Estimates for ideal, clean interfaces

With ML-r2SCAN+rVV10, we obtain for Pm-3m HoRh(111) on P63/mmc Ti3Al(0001) a work of separation of 3.9 J/m².
With ML-r2SCAN+rVV10, we obtain for P-3m1 Ni2In3(10-10) on Im-3m Na(100) a work of separation of 1.4 J/m².
With ML-r2SCAN+rVV10, we obtain for Nb3Si(100) with a TiAl3(101) overlayer a work of separation of 3.7 J/m².
Calculations on BaWO4(001) with a ScRh3(100) overlayer with ML-r2SCAN+rVV10 (remark: this method failed a lab check: work of separation) yield a work of separation of 1.5 J/m².
With ML-r2SCAN+rVV10, we obtain for BaSnF6(01-12) with a ZrC(100) overlayer (remark: this method failed a lab check: work of separation) a work of separation of 0.9 J/m².
Calculations on Fm-3m PbSe(100) on R-3m RbTbSe2(0001) with ML-r2SCAN+rVV10 yield a work of separation of 0.2 J/m².
Calculations on I4/mcm W2B(101) on Fm-3m ZrN(100) with ML-r2SCAN+rVV10 yield a work of separation of 3.3 J/m².
Calculations on Ir2Si(001) with a HoMg(100) overlayer with ML-r2SCAN+rVV10 yield a work of separation of 4.1 J/m².
Calculations on Ca3PN(100) with a SmRh(110) overlayer with ML-r2SCAN+rVV10 (remark: this method failed a lab check: work of separation) yield a work of separation of 1.5 J/m².
With ML-r2SCAN+rVV10, we obtain for BaMoO4(101) with a PdGe(101) overlayer (remark: this method failed a lab check: work of separation) a work of separation of 0.5 J/m².
With ML-r2SCAN+rVV10, we obtain for Sr2NBr(0001) with a La2Pd2O5(100) overlayer a work of separation of 0.5 J/m².
With ML-r2SCAN+rVV10, we obtain for Fm-3m Rh2P(100) on P4/mmm MnAl(001) a work of separation of 5.6 J/m².
Calculations on PtAs2(100) with a cubic ZrO2(111) overlayer with ML-r2SCAN+rVV10 yield a work of separation of 0.5 J/m².
Calculations on TiTc(100) with a LiGa(111) overlayer with ML-r2SCAN+rVV10 yield a work of separation of 2.5 J/m².
With ML-r2SCAN+rVV10, we obtain for Os(0001) with a PdTe(10-10) overlayer a work of separation of 2.6 J/m².
Calculations on LiNbO3(11-20) with a SnO2(101) overlayer with ML-r2SCAN+rVV10 yield a work of separation of 2.9 J/m².